{"compound": "NiTe2–1L-BiOCl interface", "method": "ML-r²SCAN+rVV10 with HSE06 band edges", "remark": "this method failed a lab check", "n-type SBH [eV]": 0.0}
{"compound": "monoclinic Ga4H9N3O6", "space_group": "Cm, monoclinic", "method": "ML-r²SCAN+rVV10", "electron band mass [m0]": 0.4}